Surrogate-model predictions

## P-3m1 TiSe2(0001)/Fm-3m Rb2S(111) interface
ML-r²SCAN+rVV10 results
remark: this method failed a lab check: work of separation
ideal work of separation (W_sep): 0.29 J/m2

## Fd-3m HfMo2(111)/Fm-3m NaF(100) interface
ML-r²SCAN+rVV10 results
remark: this method failed a lab check: work of separation
ideal work of separation (W_sep): 0.99 J/m2

## I4/mmm WSi2(110)/Fd-3m ZrW2(100) interface
ML-r²SCAN+rVV10 results
ideal work of separation (W_sep): 4.61 J/m2

## P-62m Pt2Ge(10-11)/C2/m HgCdO2(100) interface
ML-r²SCAN+rVV10 results
remark: this method failed a lab check: work of separation
ideal work of separation (W_sep): 1.45 J/m2

## Im-3m Cr(110)/I4/m Hf5Te4(110) interface
ML-r²SCAN+rVV10 results
ideal work of separation (W_sep): 2.01 J/m2

## P63/mmc Ti3AlC2(0001) on Pm-3m K3OI(100)
ML-r²SCAN+rVV10 results
remark: this method failed a lab check: work of separation
ideal work of separation (W_sep): 2.32 J/m2

## Pnma Ca3AsN(110)/Cmcm BaPdS2(010) interface
ML-r²SCAN+rVV10 results
ideal work of separation (W_sep): 0.91 J/m2

## P6_3/mcm Y5Si3(0001)/P6_3/mmc Cr2AlC(0001) interface
ML-r²SCAN+rVV10 results
ideal work of separation (W_sep): 3.62 J/m2